All results below come from a machine-learned surrogate that estimates what the named method would give; none is a calculation or measurement. Some random noise has been added.

Question: For Cu substituting for Ge with the Pt_Si substitutional defect as its nearest neighbour in SiGe, ordered as zinc blende (the real alloy is random), what is the neutral-pair binding energy in ML-predicted HSE06? Answer: 0.46 eV.
For silicon containing interstitial H attached to the GeV complex (remark: all defects neutral), we find the ML-predicted HSE06 binding energy of the added interstitial to be 2.5 eV.
This section concerns a complex of a single Au interstitial and the B interstitial at nearest-neighbour separation in Ge (Fd-3m) (remark: all defects neutral), whose pair binding energy in ML-predicted HSE06 is about 1.1 eV.
For an empty O lattice site adjacent to an extra Pd atom between lattice sites in HfO2 (Pca21), we find the ML-predicted HSE06 pairing energy (isolated neutral defects minus neutral pair, positive if bound) to be 3.3 eV.
For a single Zn interstitial and Bi occupying one F site on neighbouring sites in CaF2, the pairing energy (isolated neutral defects minus neutral pair, positive if bound) expected from ML-predicted HSE06 is 3.8 eV.
The table lists the ML-predicted r2SCAN segregation energy (dopant energy at the best interface site minus that inside the semiconductor) for the vanadium interstitial in the interfacial region of Os/Ge(110) (remark: an idealized interface) as -3.2 eV.
Based on ML-predicted r2SCAN, the relaxed film-substrate work of separation for the V(110)/V-ended cubic perovskite-type SrVO3(001) junction incorporating 1/3 ML of F (remark: not checked against measurements) is estimated at 0.9 J/m2.
Here the relaxed work of adhesion for the W(110)-on-Hf-ended orthorhombic perovskite-type SrHfO3(101) interface carrying H impurities at 7.5e14 cm⁻² (remark: this method failed a lab check: a work of adhesion's change between two substrates) is given by ML-predicted r2SCAN+rVV10 as about 1.41 J/m2.
ML-predicted HSE06 predicts the binding energy of the added interstitial for the B interstitial bound to the dopant-decorated vacancy SbV in Ge (Fd-3m) (remark: all defects neutral) to be 5.3 eV.
For In on the Si sublattice at the boundary between Si(001) and a film of Ni3Ge (remark: an idealized interface), the minimum segregation energy (interface minus semiconductor interior, at the most favourable site) expected from ML-predicted r2SCAN is about -1.0 eV.
For the work of separation of a layer of Pb(001) on a substrate of C40-type TaSi2(11-21) with Si at a dose of 8.7e14 cm^-2 sandwiched between them (remark: this method has passed no lab check, and failed one on pairs that react), ML-predicted r2SCAN+rVV10 yields about 1.1 J/m².
The ML-predicted HSE06 value of the pairwise binding energy for Nb substituting for Ge and one Ta atom in an interstitial position on neighbouring sites in germanium (remark: all defects neutral) is about 2.0 eV.
